A fitted model's guesses for known or invented materials (not first-principles results)

| Formula | Space group | System | Functional | Result |
|---|---|---|---|---|
| NbY2Ga | No. 63 | - | ML-DFT-r2SCAN | solar absorptivity of the opaque material 44.0 % |
| C9H19FN2O2S2Si | No. 7 | - | ML-r2SCAN+rVV10 shifted to the HSE06 gap | long-wavelength refractive index 1.66 |
| Sm2Sn2O7 | Fd-3m | at 300 K | ML-DFT-r2SCAN | lattice contribution to the thermal conductivity 5.2 W m-1 K-1 |
| LaGa6Fe2Ni3 | No. 166 | - | ML-DFT-r2SCAN | universal anisotropic index 0.36 |